Predictions of a model fitted to DFT for real and hypothetical materials (not calculations):

In3Ag2SbAu2 (Pmm2) by ML-r2SCAN -> plasma frequency 5.8 eV